Machine-learning estimates, not calculations

Task: estimate the ML-predicted r2SCAN+rVV10 result for Pn-3m Cu2O(110) on Fm-3m Rb2PbCl6(110).
Answer: interfacial work of separation 1.13 J m⁻²

Q: What does ML-predicted r2SCAN+rVV10 give for I4mm Pb2ZrTiO6(110) [perovskite (100)] on I4/mmm K2MgH4(001)?
A: The interfacial work of separation is 1.55 J m⁻².

Q: What does ML-predicted r2SCAN+rVV10 give for PrCd(111)/Na2O(110) (remark: this method failed a lab check: work of separation)?
A: The interfacial work of separation is 1.41 J m⁻².

Task: estimate the ML-predicted r2SCAN+rVV10 result for cubic CdS(100)/Ga2Te5(121).
Answer: interfacial work of separation 0.52 J m⁻²

Q: What does ML-predicted r2SCAN+rVV10 give for Sb(0001)/CrB4(101)?
A: The interfacial work of separation is 1.25 J m⁻².

Q: What does ML-predicted r2SCAN+rVV10 give for Li3PO4(010) with a NiAl(110) overlayer (remark: this method failed a lab check: a work of adhesion's change between two substrates)?
A: The interfacial work of separation is 0.58 J m⁻².

Task: estimate the ML-predicted r2SCAN+rVV10 result for Pb(001) on TaN-ended TaN(10−11) (tungsten carbide structure) (remark: this method has passed no lab check, and failed one on pairs that react).
Answer: interfacial work of separation 1.59 J m⁻²

Task: estimate the ML-predicted r2SCAN+rVV10 result for P6222 NbGe2(0001) on P-3m1 PtSe2(0001).
Answer: interfacial work of separation 1.03 J m⁻²

Q: What does ML-predicted r2SCAN+rVV10 give for VNi3(001)/rhombohedral Ga2O3(10-11) (remark: this method failed a lab check: work of separation)?
A: The interfacial work of separation is 3.1 J m⁻².

Task: estimate the ML-predicted r2SCAN+rVV10 result for TbAs(100)/Al(100).
Answer: interfacial work of separation 1.33 J m⁻²

Q: What does ML-predicted r2SCAN+rVV10 give for SrSn(111)/fcc Co(111)?
A: The interfacial work of separation is 2.13 J m⁻².

Q: What does ML-predicted r2SCAN+rVV10 give for Ca(111)/ScAlN2(100) [wurtzite (11-20)] (remark: this method failed a lab check: work of separation)?
A: The interfacial work of separation is 1.73 J m⁻².

Task: estimate the ML-predicted r2SCAN+rVV10 result for I-42d ZnGeP2(100) on I41/a SrWO4(001).
Answer: interfacial work of separation 0.47 J m⁻²

Q: What does ML-predicted r2SCAN+rVV10 give for P63/mmc C(0001) on Pnnm CuSe2(001)?
A: The interfacial work of separation is 0.28 J m⁻².

Q: What does ML-predicted r2SCAN+rVV10 give for Ti5Si3(10-10)/ScB2(11-20)?
A: The interfacial work of separation is 3.86 J m⁻².

Task: estimate the ML-predicted r2SCAN+rVV10 result for TaB(101) with an Ir(111) overlayer (remark: this method has passed no lab check, and failed one on pairs that react).
Answer: interfacial work of separation 5.15 J m⁻²

Q: What does ML-predicted r2SCAN+rVV10 give for ZnAl2O4(001) with a TiAl(101) overlayer (remark: this method failed a lab check: a work of adhesion's change between two substrates)?
A: The interfacial work of separation is 1.47 J m⁻².

Task: estimate the ML-predicted r2SCAN+rVV10 result for Mo2C(110) with a Rh(111) overlayer (remark: this method has passed no lab check, and failed one on pairs that react).
Answer: interfacial work of separation 4.66 J m⁻²

Q: What does ML-predicted r2SCAN+rVV10 give for Co2FeGa(111)/IrSi(011)?
A: The interfacial work of separation is 4.07 J m⁻².

Q: What does ML-predicted r2SCAN+rVV10 give for KTaO3(110)/Bi2GeO5(110)?
A: The interfacial work of separation is 1.14 J m⁻².

Q: What does ML-predicted r2SCAN+rVV10 give for Au(111)/ZnTe(111)B (remark: this method failed a lab check: work of separation)?
A: The interfacial work of separation is 0.88 J m⁻².

Task: estimate the ML-predicted r2SCAN+rVV10 result for HfMo2(111)/ZrTe(10-11).
Answer: interfacial work of separation 3.4 J m⁻²

Task: estimate the ML-predicted r2SCAN+rVV10 result for V3Ge(111)/LiTl(100).
Answer: interfacial work of separation 2.29 J m⁻²

Q: What does ML-predicted r2SCAN+rVV10 give for Ho(0001)/BaF2(111) (remark: this method failed a lab check: work of separation)?
A: The interfacial work of separation is 0.76 J m⁻².

Task: estimate the ML-predicted r2SCAN+rVV10 result for VNi3(001)/Ti(10-10).
Answer: interfacial work of separation 5.34 J m⁻²

Q: What does ML-predicted r2SCAN+rVV10 give for SrPd2(100)/La4Ti3O12(10-14) (remark: this method failed a lab check: work of separation)?
A: The interfacial work of separation is 1.75 J m⁻².

Q: What does ML-predicted r2SCAN+rVV10 give for P4/mmm MnPd(110) on Fm-3m Rh(111)?
A: The interfacial work of separation is 4.12 J m⁻².

Q: What does ML-predicted r2SCAN+rVV10 give for Cu6Sn5(001)/PtSi(101)?
A: The interfacial work of separation is 2.22 J m⁻².

Task: estimate the ML-predicted r2SCAN+rVV10 result for VTc(100)/Zn2SnO4(100) [spinel (110)] (remark: this method failed a lab check: work of separation).
Answer: interfacial work of separation 3.4 J m⁻²

Task: estimate the ML-predicted r2SCAN+rVV10 result for Nb(110)/Nb3Au(111).
Answer: interfacial work of separation 4.09 J m⁻²

Task: estimate the ML-predicted r2SCAN+rVV10 result for HoTl(111)/CaCd2As2(0001) (remark: this method failed a lab check: work of separation).
Answer: interfacial work of separation 1.58 J m⁻²

Task: estimate the ML-predicted r2SCAN+rVV10 result for Fm-3m Al(111) on Pnnm CaCl2(110) (remark: this method failed a lab check: work of separation).
Answer: interfacial work of separation 0.24 J m⁻²